Provenance: each value below was estimated by a machine-learned model emulating the named method, and none was calculated or measured. Some random noise has been added.

We consider the Yb (fcc)/Si(001) heterointerface hosting the Sn_Si substitutional defect (remark: an idealized interface), for which the ML-r2SCAN interfacial segregation energy (energy at the preferred interface site, taking the semiconductor interior as zero) is about -0.90 eV.
Property: dopant segregation energy (best interface site relative to the semiconductor interior, negative if the interface is preferred); system: interstitial Zr at the interface of Ni (fcc) on Si(001) (remark: an idealized interface); ML-r2SCAN value: about -3.8 eV.
For one Be atom in place of a host Ge atom at the Ge(110) face beneath a layer of Ag (remark: an idealized interface), the ML-r2SCAN interfacial segregation energy (energy at the preferred interface site, taking the semiconductor interior as zero) is -0.4 eV.
For a system consisting of substitutional Al at the buried interface of NiGa (CsCl type)-covered SiGe(110) (remark: an idealized interface), the ML-r2SCAN solute segregation energy (energy with the dopant at its preferred interface site less that with it in the semiconductor) is about -0.9 eV.
As for interstitial Zr at an interface site in the YGe/Ge(001) stack (remark: an idealized interface), the interfacial segregation energy with ML-r2SCAN comes out at about -0.8 eV.
ML-r2SCAN segregation energy per dopant atom for Ti5Ge3 on SiGe(110) with one B atom in an interstitial position at the interface (remark: an idealized interface): -3.26 eV.
For an interstitial Co atom at an interface site in the YS (relaxed from COD 1539528)/SiGe(001) stack (remark: an idealized interface), ML-r2SCAN gives the segregation energy (best interface site versus semiconductor bulk, negative values favour pile-up) as -0.8 eV.
The ML-r2SCAN value of the interfacial segregation energy for the C-on-Si substitution at the interface that Si(111) forms with TaCr2 (remark: an idealized interface) is about -0.31 eV.
Result for a substitutional Mg atom at the Si(111) face beneath a layer of Lu (hcp) (remark: an idealized interface), ML-r2SCAN level, segregation energy (final minus initial energy as the dopant leaves the semiconductor interior for the best interface site): -3.6 eV.
In the case of Sn at a site normally held by Si at the plane of contact between YGa2 (relaxed from COD 1523117) and Si(001) (remark: an idealized interface), the segregation energy (dopant energy at the best interface site minus that inside the semiconductor) from ML-r2SCAN is -1.1 eV.
ML-r2SCAN dopant segregation energy (positive if the dopant prefers the semiconductor interior to every interface site) for the CoSi2/Ge(111) heterointerface hosting Mn at an interstitial site (remark: an idealized interface): -3.5 eV.
Based on ML-r2SCAN, the minimum segregation energy (interface minus semiconductor interior, at the most favourable site) for amorphous Hf2La2O7 on Si(001) with interstitial B at the interface (remark: an idealized interface; a learned potential made the glass) is estimated at about -2.6 eV.
Method: ML-r2SCAN; property: segregation energy; structure: one S atom in an interstitial position at the Ge(111) face beneath a layer of Lu3Si5 (remark: an idealized interface); value: about -3.4 eV.
In this work, the interfacial dopant segregation energy for interstitial Co located at the Si(110)/ErSi boundary (remark: an idealized interface) at the ML-r2SCAN level is -2.00 eV.
Going by ML-r2SCAN, the segregation energy (final minus initial energy as the dopant leaves the semiconductor interior for the best interface site) for the Fe interstitial located at the Si(001)/Pd3B boundary (remark: an idealized interface) should be -2.4 eV.
The ML-r2SCAN prediction for the segregation energy (negative when the best interface site is more stable than a site inside the semiconductor) of the B-on-Ge substitution at the Ge(001) face beneath a layer of La5Si3 (relaxed from COD 1531377) (remark: an idealized interface) is about -0.9 eV.
